Surrogate-model predictions

| Crystal | Symmetry | System | Theory | Remark | Result |
|---|---|---|---|---|---|
| ferroelectric orthorhombic hafnium(IV) oxide | - | iron–iron complex (Fe_Hf–Fe_i) | estimated hybrid DFT (HSE06) | - | complex binding energy (positive means attraction) for EF at midgap 1.04 eV |
| MgO | Fm-3m | interstitial Co next to interstitial Cr | ML-hybrid DFT (HSE06) | shallow levels aren't counted | charge-state transition level (3+/2+) referenced to the VBM 2.7 eV |
| hafnium zirconate (HfZrO4) | Pc, monoclinic | fluorine–potassium complex (F_O–K_i), an ordered alloy | ML-estimated hybrid DFT (HSE06) | - | complex binding energy (positive means attraction) for (F_O-K_i)⁰ formed from F_O⁻ + K_i⁺ 0.59 eV |
| rutile tin(IV) oxide | P42/mnm, tetragonal | selenium-for-oxygen substitution neighboring a vanadium interstitial | surrogate hybrid DFT (HSE06) | - | complex binding energy (positive means attraction) for (Se_O-vanadium_i)⁺ formed from Se_O⁰ + vanadium_i⁺ 0.36 eV |
| rutile titanium(IV) oxide | - | nitrogen–silicon complex (NO–SiTi) | estimated hybrid DFT (HSE06) | - | complex binding energy (positive means attraction) for (N_O-Si_Ti)⁷⁺ formed from N_O⁷⁺ + Si_Ti⁰ 0.87 eV |
| tetragonal strontium titanium trioxide | I4/mcm, tetragonal | carbon-for-oxygen substitution neighboring a vanadium interstitial | ML-predicted hybrid DFT (HSE06) | - | complex binding energy (positive means attraction) for (C_O-vanadium_i)⁷⁺ formed from C_O⁴⁺ + vanadium_i³⁺ -0.23 eV |
| lanthanum sesquioxide (La2O3) | P-3m1, trigonal | interstitial rhenium (Re_i) diffusion, hexagonal, doubly positive | ML-predicted DFT (r2SCAN) | - | migration barrier 1.57 eV |
| ZnTe | F-43m | K on Zn's site next to La on Zn's site | estimated hybrid DFT (HSE06) | - | complex binding energy (positive means attraction) for EF at the VBM 0.14 eV |